Machine-learning estimates, not calculations

1. Y3Al5O12, S_O bound to a nearest-neighbour O vacancy with charge 0, garnet: surrogate HSE06 diffusion barrier 3.68 eV
2. SiC (F-43m), Sc migration by the vacancy mechanism, 3C, on Si's site, paired with a vacancy of Si, charge +3: ML-estimated r2SCAN activation energy for migration 4.91 eV
3. Y2O3 (Ia-3), Ti_i [+3], bixbyite: ML-predicted HSE06 migration barrier 1.98 eV
4. zinc-blende ZnSe, P_Zn-V_Zn pair with charge +1: estimated r2SCAN migration energy 2.24 eV
5. ZnO (P63mc), interstitial Cu diffusion, wurtzite, charge +2: ML-estimated HSE06 long-range migration barrier 0.65 eV
6. bulk 2H-MoS2, P atom at an interstitial site in charge state 0: ML-estimated HSE06 hopping barrier for long-range diffusion 0.81 eV
7. GaP (F-43m), Ta atom at an interstitial site [+4], zinc-blende: estimated HSE06 migration enthalpy 2.16 eV
8. HfO2 (P21/c), migration of interstitial N, monoclinic, charge +3: ML-predicted HSE06 migration barrier 1.9 eV
9. AlN, +2 state of Bi_int, wurtzite: surrogate r2SCAN migration energy 1.4 eV
10. CdTe, interstitially diffusing Cl in charge state +3, zinc-blende: surrogate r2SCAN migration barrier 0.85 eV
11. WSe2 (P63/mmc), B(i) carrying total charge +1, bulk 2H: surrogate r2SCAN activation energy for migration 1.07 eV
12. ZrN, vacancy-mediated P_Zr (V_Zr partner), rock-salt: estimated r2SCAN kinetic barrier to long-range diffusion 3.2 eV
13. BN (F-43m), migration of interstitial Se, zinc-blende, charge +1: ML-estimated HSE06 hopping barrier for long-range diffusion 2.38 eV
14. zinc-blende ZnS, interstitial Pt carrying total charge +1: ML-HSE06 energy barrier for diffusion (excluding formation) 0.48 eV
15. Nb, Ru_Nb + V_Nb complex, bcc: ML-predicted r2SCAN migration barrier 1.48 eV
16. ZrO2 (P21/c), Zr-site Mn with an adjacent Zr vacancy in charge state -3, monoclinic: surrogate HSE06 kinetic barrier to long-range diffusion 2.84 eV
17. rutile GeO2, interstitial Pd atoms in the 0 charge state: ML-predicted r2SCAN migration enthalpy 0.37 eV
18. YF3 (Pnma), Hf migration by the interstitial mechanism, orthorhombic, charge +2: ML-predicted HSE06 rate-limiting migration barrier 1.85 eV
19. CaF2 (Fm-3m), Co migration by the interstitial mechanism, fluorite-type, charge 0: ML-predicted r2SCAN migration energy 1.05 eV
20. LiTaO3, Fe_int(+3), rhombohedral: ML-predicted r2SCAN activation energy for migration 1.77 eV
21. Ge (Fd-3m), mobile interstitial Ru carrying total charge 0, diamond-cubic: ML-r2SCAN migration barrier 0.78 eV
22. InP (F-43m), +1 state of the K interstitial, zinc-blende: estimated r2SCAN migration barrier 1.16 eV
23. BAs (F-43m), Mo interstitial, q = +1, zinc-blende: estimated r2SCAN migration barrier 2.49 eV
24. Al2O3, +5 state of interstitial As atoms, θ-phase: ML-predicted r2SCAN migration barrier 2.18 eV
25. Si3N4 (P63/m), +2 state of Pd(i), β-phase: estimated r2SCAN long-range migration barrier 0.39 eV
26. C, Au_C–V_C complex with charge +1, diamond-cubic: ML-predicted HSE06 migration barrier 8.48 eV
27. Cu2O, diffusing Sb interstitials [+5], cuprite: ML-r2SCAN kinetic barrier to long-range diffusion 1.6 eV
28. In2O3 (Ia-3), Si interstitial in charge state +2, bixbyite: estimated HSE06 migration barrier 1.67 eV
29. NiSi (Pnma), Pd_Si bound to a nearest-neighbour Si vacancy, orthorhombic: surrogate r2SCAN activation energy for migration 1.7 eV
30. zinc-blende GaAs, vacancy-assisted C on As sites (with V_As), q = 0: ML-estimated r2SCAN activation energy for migration 2.59 eV
31. AlAs, P_int in charge state 0, zinc-blende: ML-HSE06 migration enthalpy 1 eV
32. ZnTe (F-43m), Ga interstitial [0], zinc-blende: ML-predicted HSE06 kinetic barrier to long-range diffusion 0.76 eV